Machine-learning estimates, not calculations

Formula  Theory  Remark  Work of separation [J/m²]
TmAu (111) (Pm-3m)/Ga₄GeO₈ (20-1) (C2/m)  ML-estimated r2SCAN+rVV10  this method failed a lab check: work of separation  1.67
TaB₂ (0001) (P6/mmm)/CaZn₂As₂ (0001) (P-3m1)  ML-estimated r2SCAN+rVV10  this method failed a lab check: work of separation  2.57
Hf₃AlN (021) (Cmcm)/NbTe₄ (100) (P4/mcc)  ML-estimated r2SCAN+rVV10  -  2.01
Mo₂GaC (10-10) (P6₃/mmc)/Ti₂GaN (10-10) (P6₃/mmc)  ML-estimated r2SCAN+rVV10  -  4.04
Mo (100) (Im-3m)/CuTe (001) (Pmmn)  ML-estimated r2SCAN+rVV10  -  2.31
Cr₃C₂ (101) (Pnma)/SmRh (110) (Pm-3m)  ML-estimated r2SCAN+rVV10  -  3.24
V₃B₂ (110) (P4/mbm)/PrScO₃ (001) (Pnma)  ML-estimated r2SCAN+rVV10  this method failed a lab check: work of separation  2.59
Pt₂Si (100) (I4/mmm)/Cu₆Sn₅ (001) (C2/c)  ML-estimated r2SCAN+rVV10  -  2.43
TiNb₃O₆ (10-11) (R-3)/Sr₂PdO₃ (001) (Immm)  ML-estimated r2SCAN+rVV10  -  1.6
PtGeSe (010) (Pca2₁)/Cs₂GeF₆ (110) (Fm-3m)  ML-estimated r2SCAN+rVV10  -  0.22
Ni(111) on MgWO4(010) (wolframite structure)  ML-estimated r2SCAN+rVV10  this method failed a lab check: a work of adhesion's change between two substrates  0.89
Ca (100) (Fm-3m)/TiPtGe (100) (F-43m)  ML-estimated r2SCAN+rVV10  this method failed a lab check: work of separation  2.24
BiInO₃ (010) (Pna2₁)/Ag₃PO₄ (110) (P-43n)  ML-estimated r2SCAN+rVV10  -  1.05
YSi₂ (001) (I4₁/amd)/Gd₂BiO₂ (103) (I4/mmm)  ML-estimated r2SCAN+rVV10  -  1.21
P-62m TaN(11-20) on P6/mmm TiB2(10-11)  ML-estimated r2SCAN+rVV10  -  2.73
MoTe₂ (001) (P2₁/m)/NdPO₄ (001) (P2₁/c)  ML-estimated r2SCAN+rVV10  this method failed a lab check: work of separation  0.3
TmTl (111) (Pm-3m)/RbAlF₄ (100) (P4/mbm)  ML-estimated r2SCAN+rVV10  this method failed a lab check: work of separation  0.94
Cmce CoGe2(110) on P63/mmc Dy(0001)  ML-estimated r2SCAN+rVV10  -  3.42
CoGa (110) (Pm-3m)/Ti₃Se₄ (10-10) (P6₃/m)  ML-estimated r2SCAN+rVV10  -  1.57
NbAu₂ (10-10) (P6/mmm)/Mo₅Si₃ (110) (I4/mcm)  ML-estimated r2SCAN+rVV10  -  4.49
Hf₂Te (001) (C2/m)/LaZn (110) (Pm-3m)  ML-estimated r2SCAN+rVV10  -  1.38
Ir (111) on fluorite-type CoSi₂ (110)  ML-estimated r2SCAN+rVV10  this method has passed no lab check, and failed one on pairs that react  4.49
Ta₄AlC₃ (0001) (P6₃/mmc)/CoPt (001) (P4/mmm)  ML-estimated r2SCAN+rVV10  -  5.73
Pm-3m YZn(110) on I41md TaP(101)  ML-estimated r2SCAN+rVV10  -  3
TiSe (10-10) (P6₃/mmc)/KI (100) (Fm-3m)  ML-estimated r2SCAN+rVV10  this method failed a lab check: work of separation  0.27
Ti₂GaC (0001) (P6₃/mmc)/TaON (100) (P2₁/c)  ML-estimated r2SCAN+rVV10  this method failed a lab check: work of separation  3.95
TaN (100) (Fm-3m)/YCuS₂ (100) (Pnma)  ML-estimated r2SCAN+rVV10  this method failed a lab check: work of separation  0.95
Pd (111) on GeO₂ (0001) (quartz type)  ML-estimated r2SCAN+rVV10  this method failed a lab check: a work of adhesion's change between two substrates  0.59
P6/mmm MgB2(10-11) on R-3m PdCoO2(01-12)  ML-estimated r2SCAN+rVV10  -  2.46
C (0001) (P6₃/mmc)/BN (0001) (P6₃/mmc)  ML-estimated r2SCAN+rVV10  this method failed a lab check: work of separation  0.44
CaUO₄ (01-12) (R-3m)/Ho₂O₂Se (0001) (P-3m1)  ML-estimated r2SCAN+rVV10  -  1.65
ZnGeAs₂ (101) (I-42d)/BaZnF₄ (010) (Cmc2₁)  ML-estimated r2SCAN+rVV10  -  0.35